{"formula": "amorphous In2O3–Al2O3–Ga2O3–ZnO (59.2 mol% In2O3, 25.2 mol% Al2O3, 9.7 mol% Ga2O3, 5.8 mol% ZnO)", "xc": "ML-r2SCAN+rVV10", "remark": "a learned potential made the glass", "formation energy per atom [eV atom⁻¹]": -2.16}
{"formula": "amorphous P12Se50S38", "xc": "ML-r2SCAN+rVV10", "remark": "a learned potential made the glass", "formation energy per atom [eV atom⁻¹]": 0.05}
{"formula": "amorphous La2O3–HfO2–Al2O3–TiO2 (18.9 mol% La2O3, 36.5 mol% HfO2, 16.2 mol% Al2O3, 28.4 mol% TiO2)", "xc": "ML-r2SCAN+rVV10", "remark": "a learned potential made the glass", "formation energy per atom [eV atom⁻¹]": -3.57}
{"formula": "amorphous Al0.56Si0.29Zr0.15O0.91N0.54", "xc": "ML-r2SCAN+rVV10", "remark": "a learned potential made the glass", "formation energy per atom [eV atom⁻¹]": -2.45}
{"formula": "amorphous Se49Hf27W24 oxide", "xc": "ML-r2SCAN+rVV10", "remark": "a learned potential made the glass", "formation energy per atom [eV atom⁻¹]": -2.10}
{"formula": "amorphous Ti0.62Al0.38O1.25N0.37", "xc": "ML-r2SCAN+rVV10", "remark": "a learned potential made the glass", "formation energy per atom [eV atom⁻¹]": -2.83}
{"formula": "amorphous As6Nb89Se5", "xc": "ML-r2SCAN+rVV10", "remark": "a learned potential made the glass", "formation energy per atom [eV atom⁻¹]": -0.06}
{"formula": "amorphous Mg18S82 (at.%)", "xc": "ML-r2SCAN+rVV10", "remark": "a learned potential made the glass", "formation energy per atom [eV atom⁻¹]": -0.39}
{"formula": "amorphous Co53B24Zr20Nb3", "xc": "ML-DFT (r2SCAN)", "remark": "a learned potential made the glass", "formation energy per atom [eV atom⁻¹]": -0.18}
{"formula": "amorphous Si83Hf9B8 oxynitride with 68% N", "xc": "ML-r2SCAN+rVV10", "remark": "a learned potential made the glass", "formation energy per atom [eV atom⁻¹]": -1.63}
{"formula": "amorphous Ge67In23Al10 oxide", "xc": "ML-r2SCAN+rVV10", "remark": "a learned potential made the glass", "formation energy per atom [eV atom⁻¹]": -1.86}
{"formula": "B22.7Ge15.1O57.8N4.4 glass", "xc": "ML-r2SCAN+rVV10", "remark": "a learned potential made the glass", "formation energy per atom [eV atom⁻¹]": -2.04}
{"formula": "amorphous TiO2-ZrO2-HfO2 (molar ratio 62:22:16)", "xc": "ML-r2SCAN+rVV10", "remark": "a learned potential made the glass", "formation energy per atom [eV atom⁻¹]": -3.46}
{"formula": "amorphous GeO2–Bi2O3–SiO2 (68.8 mol% GeO2, 25 mol% Bi2O3, 6.2 mol% SiO2)", "xc": "ML-r2SCAN+rVV10", "remark": "a learned potential made the glass", "formation energy per atom [eV atom⁻¹]": -1.65}
{"formula": "amorphous TiO2–K2O–GeO2 (49.7 mol% TiO2, 18.3 mol% K2O, 32 mol% GeO2)", "xc": "ML-r2SCAN+rVV10", "remark": "a learned potential made the glass", "formation energy per atom [eV atom⁻¹]": -2.65}
{"formula": "amorphous Ta55Ni23Ti22 (at.%)", "xc": "ML-DFT (r2SCAN)", "remark": "a learned potential made the glass", "formation energy per atom [eV atom⁻¹]": 0.01}
{"formula": "amorphous Sb43Ga33Sn12Hf12 oxide", "xc": "ML-r2SCAN+rVV10", "remark": "a learned potential made the glass", "formation energy per atom [eV atom⁻¹]": -1.96}
{"formula": "amorphous Al55Y18Si27 (at.%)", "xc": "ML-DFT (r2SCAN)", "remark": "a learned potential made the glass", "formation energy per atom [eV atom⁻¹]": -0.20}
{"formula": "amorphous SiO2–P2O5–Al2O3 (74.2 mol% SiO2, 17.6 mol% P2O5, 8.2 mol% Al2O3)", "xc": "ML-r2SCAN+rVV10", "remark": "a learned potential made the glass", "formation energy per atom [eV atom⁻¹]": -2.80}
{"formula": "amorphous CaO–SiO2–BaO (43 mol% CaO, 32 mol% SiO2, 25 mol% BaO)", "xc": "ML-r2SCAN+rVV10", "remark": "a learned potential made the glass", "formation energy per atom [eV atom⁻¹]": -3.23}
{"formula": "amorphous Co64Hf8P28 (at.%)", "xc": "ML-DFT (r2SCAN)", "remark": "a learned potential made the glass", "formation energy per atom [eV atom⁻¹]": -0.35}
{"formula": "amorphous Co69Ta31 (at.%)", "xc": "ML-DFT (r2SCAN)", "remark": "a learned potential made the glass", "formation energy per atom [eV atom⁻¹]": 0.04}
{"formula": "amorphous W50La29Si21 (at.%)", "xc": "ML-DFT (r2SCAN)", "remark": "a learned potential made the glass", "formation energy per atom [eV atom⁻¹]": 0.08}
{"formula": "amorphous C83B12Si5 (2.391 g/cc)", "xc": "ML-r2SCAN+rVV10", "remark": "a learned potential made the glass", "formation energy per atom [eV atom⁻¹]": 0.53}